SrCa2NCl3 in P4/mmm / ML-r²SCAN+rVV10 / electron effective mass 0.5 mₑ
WNa3Br7 in Cm / ML-r²SCAN+U+rVV10 / electron effective mass 6 mₑ
Al2TeS in P-3m1 / ML-r²SCAN+rVV10 / electron effective mass 0.5 mₑ
Nb2La3N5S2 in I4/mmm / ML-r2SCAN / electron effective mass 0.25 mₑ
BeZn2KBr8 in P-1 / ML-r²SCAN+U+rVV10 / electron effective mass 7 mₑ
FrSbAsPO8 in P-1 / ML-r2SCAN / electron effective mass 0.6 mₑ
W3Cu4LuRbO13 in Pbcn / ML-r2SCAN / electron effective mass 3 mₑ
Ti4Sc4NiO15 in P3c1 / ML-r2SCAN / electron effective mass 7 mₑ
C11H11NTeP2 in P-1 / ML-r²SCAN+rVV10 / electron effective mass 4 mₑ
CrAl3Zn2O8 in R-3m / ML-r²SCAN+U / electron effective mass 1.4 mₑ
InRb7Br4F4 in R3m / ML-r2SCAN / electron effective mass 1.3 mₑ
VMnBa2O6 in P2_1/m / ML-r²SCAN+U / electron effective mass 3 mₑ
C8H8N2Se in P21/c / ML-r²SCAN+rVV10 / electron effective mass 4 mₑ
Mg2Rb2O3 in C2/m / ML-r2SCAN / electron effective mass 0.4 mₑ
N10H18OS4 in P2_1 / ML-r²SCAN+rVV10 / electron effective mass 2.0 mₑ
AuFrCl3 in I4/mmm / ML-r²SCAN+rVV10 / electron effective mass 0.23 mₑ